Rough figures, taken from calculations and perturbed at random

Crystal	Symmetry	Case	Method	Binding energy (positive if they attract) (between neutral defects) [eV]
2H-WS$_{2}$	P6$_{3}$/mmc	(N$_{S}$ + C$_{S}$) complex	approximate HSE06 hybrid DFT	0.44
4H-SiC	P6$_{3}$mc	(B$_{C}$ + Al$_{Si}$) complex	approximate HSE06 hybrid DFT	1.45